Output of a DFT surrogate for materials that may not exist (not first-principles results):

We ran ML-r2SCAN+rVV10 on amorphous Pb–Ti–O (24 at.% Pb, 17.4 at.% Ti and 58.7 at.% O) (remark: a learned potential made the glass) and found that its formation energy is -2.32 eV atom⁻¹.

We ran ML-RPBE on the (101) surface plane of orthorhombic Ni2C in Pnnm, no. 58 and found that its RPBE-calculated hydrogen adsorption energy ΔE_H* is -0.26 eV.

When zirconium incorporated on the scandium sublattice in rhombohedral CaSc2TiO6 in R3, no. 146 is calculated with ML-DD-RSH-CAM (remark: further charges may be stable), the (0/+) CTL above the VBM is 4.87 eV.

We ran an ML model of a dielectric-dependent hybrid+SOC on the interface of sodium antimonate with PbTi0.75Hf0.25O3, (001) orientation, at the in-plane lattice constant of BaTiO3 (remark: this method failed a lab check) and found that its valence band offset E_v(NaSbO3) − E_v(PbHf0.25Ti0.75O3) is -1.61 eV.

When hexagonal CaMgIr in P-62m, no. 189 is calculated with ML-DFT (r2SCAN), the modulus of rigidity (G) is 35.5 GPa.

When a neutral N vacancy in Th5N4F8 in P-1 (N-rich) is calculated with ML-DFT (r2SCAN), the formation energy E_f is 4.49 eV.

When the (01-15) surface of GdYZn2Ge2Pd2 in R-3 is calculated with an ML model of the study of adsorption in HSE06+D4 (starting from r2SCAN's structures), the OH adsorption energy (HSE06+D4) is -1.67 eV.

When orthorhombic CaHf3GaGe10 in Fmm2, no. 42 is calculated with ML-DFT (r2SCAN), the formation energy per atom is -0.34 eV atom⁻¹.

We ran ML-r2SCAN+rVV10 on amorphous Si90Nb10 oxide (remark: a learned potential made the glass) and found that its formation energy is -2.96 eV atom⁻¹.

When amorphous Bi–Te–O (23 at.% Bi, 14.1 at.% Te and 62.8 at.% O) is calculated with ML-r2SCAN+rVV10 (remark: a learned potential made the glass), the Young's modulus is 41.3 GPa.

We ran ML-r2SCAN+D3 on amorphous As20Sb11Se69 (remark: a learned potential made the glass) and found that its formation energy is -0.03 eV atom⁻¹.

We ran ML-DFT (r2SCAN) on the (010) surface plane of orthorhombic Y2AuSn3 in Cmmm, no. 65 and found that its vacuum work function is 3.85 eV.

We ran ML-DFT (r2SCAN) on monoclinic CaAl2SiTe6 in C2, no. 5 and found that its bulk modulus K is 18.8 GPa.

We ran ML-r2SCAN+rVV10 on amorphous AsSbSe (atomic ratio As:Sb:Se = 24:41:35) (remark: a learned potential made the glass) and found that its Young's modulus is 24.2 GPa.

We ran ML-r2SCAN+rVV10 with HSE06 band edges on the cubic lithium chloride (100)/trigonal SrMg2N2 (0001) heterojunction and found that its valence band offset E_v(LiCl) − E_v(SrMg2N2) is -3.62 eV.

We ran ML-r2SCAN+rVV10 on the (101) surface plane of orthorhombic Ti2Sb3Te in Pnnm, no. 58 and found that its vacuum work function is 4.53 eV.

We ran ML-DFT (r2SCAN) on rhombohedral Ta2Ir3Co in R-3m, no. 166 and found that its bulk modulus K is 294 GPa.

When monolayer GaSe on Ag(110) is calculated with ML-r2SCAN+rVV10, the work of separation without relaxation is 0.53 J m-2.

We ran ML-r2SCAN with hybrid band edges on amorphous Zn2Ga2O5 on Ga2AsP (remark: a learned potential made the glass; this method failed a lab check) and found that its conduction band offset (barrier for electrons) is -0.59 eV.

We ran ML-r2SCAN+rVV10 on the ruthenium dioxide (110) (rutile type)–indium (101) interface (remark: this method failed a lab check) and found that its reversible work per unit area to separate the interface into two free surfaces is 1.95 J m-2.

We ran ML-DFT (r2SCAN) on barium in aluminum at 400 K and found that its ΔG_seg (bulk → GB) is -2.27 eV.

We ran ML-DFT (r2SCAN) on a neutral titanium-site vacancy in orthorhombic Ba6Ti5 in Immm, no. 71 (Ti-rich) and found that its formation energy E_f is 0.77 eV.

We ran ML-r2SCAN+rVV10 with HSE06 band edges on P-4m2 AlGaAs2(112) [zincblende (110)] on F-43m CdS(110) and found that its valence band offset E_v(AlGaAs2) − E_v(CdS) is 1.38 eV.

When amorphous InGeTeSe (atomic ratio In:Ge:Te:Se = 16:30:12:42) is calculated with ML-r2SCAN+rVV10 (remark: a learned potential made the glass), the formation energy is -0.24 eV atom⁻¹.